{"formula": "C14H8Br2O2", "sg": "P21212", "xc": "ML-r2SCAN", "clamped-ion permittivity ε_∞ computed with the r2SCAN functional": 3.22}
{"formula": "La2Y2InCu3O12", "sg": "P4/mmm", "xc": "ML-HSE06", "ε_∞": 6.44}
{"formula": "Cd2TeS", "sg": "I-42d", "xc": "ML-HSE06", "ε_∞": 6.25}
{"formula": "ReSb5O12(SeO4)4", "sg": "P-1", "xc": "ML-HSE06, on the structure from r2SCAN+rVV10", "ion-clamped dielectric constant from the HSE06 hybrid functional": 3.48}
{"formula": "Ag2Hg3F8", "sg": "C2/m", "xc": "ML-r2SCAN+U and HSE06", "ε_∞": 2.92}
{"formula": "Ca2Ag2SiO5", "sg": "C2/m", "xc": "ML-HSE06", "ε_∞": 3.72}
{"formula": "SmEr3S6", "sg": "P21/m", "xc": "ML-r2SCAN", "ε_∞": 6.35}
{"formula": "Mg4Ge3TeSe6", "sg": "Pnma", "xc": "ML-r2SCAN and r2SCAN+rVV10", "ε_∞": 9.1}